ML estimates for known or invented materials (not simulated directly):

* Sr2CrF8(20-1) surface in C2/m, monoclinic, from the bulk band edges: ML-r²SCAN electron affinity χ 7.1 eV
* SrSmGa3O7 in P-42m, tetragonal: ML-r²SCAN phonon zero-point energy E_ZP 64 meV per atom
* Ba2CdGa4S2O15 in Immm, orthorhombic: ML-r²SCAN wavenumber ν̃ of the most intense IR line 875 cm⁻¹
* Si3H2CN in C222, orthorhombic: ML-r²SCAN shifted to the HSE06 gap reciprocal dispersive power 18